Estimated by a model fitted to DFT

Q: What does ML-estimated DFT-HSE06 give for a tantalum-for-hafnium substitution paired with a calcium-for-hafnium substitution in HfO2 (space group Pca21, no. 29)?
A: The E_b ((Ca(Hf)–Ta(Hf))′′′′ formed from Ca(Hf)′′ + Ta(Hf)′′, energy cost of separating the pair) is -0.32 eV.